The following values are all machine-learning estimates of the named functional's results, rather than calculations or measurements. Some random noise has been added.

If you need the pair dissociation energy (energy needed to split the neutral pair into isolated neutral defects) for a single Cu interstitial and the H_i defect in adjacent positions in the HfSiO4 (I41/amd) lattice, estimated HSE06 gives 0.3 eV.
Our estimated r2SCAN estimate of the relaxed separation energy per unit area for an overlayer of Sn(100) on rock salt-type LiF(001) with an amount of H equivalent to 0.62 ML at the buried interface (remark: not checked against measurements) is about 0.03 J/m2.
For Cd at a site normally held by La with substitutional vanadium on the La site as its nearest neighbour in La2O3 (P-3m1), estimated HSE06 gives the binding energy (drop in energy from two distant neutral defects to one neutral pair) as about 4.5 eV.
Using estimated r2SCAN, we find that the segregation energy per dopant atom for Zn at an interstitial site at the PtGe (MnP type)/Si(001) interface (remark: an idealized interface) is -2.02 eV.
For reference, the estimated r2SCAN interfacial segregation energy for the Ti3Pt5 (relaxed from COD 1522192)/Si(111) interface with an interstitial O atom (remark: an idealized interface) is -0.3 eV.
In the estimated HSE06 description of Pt at an interstitial site bound to the vacancy-dopant cluster In4V in silicon, the neutral-interstitial binding energy is 1.6 eV.
The estimated r2SCAN result for the relaxed separation energy per unit area of Zn(0001) on Al-ended 211 MAX-type Ti2AlC(0001) with a sheet density of 7.1e14 O atoms per cm² between them (remark: not checked against measurements) is 0.4 J/m².
In estimated HSE06, the neutral-pair binding energy (positive when the pair is more stable than its separate neutral parts) associated with Be occupying one Ge site in the first coordination shell of Mg on a host lattice site in germanium is about 0.8 eV.
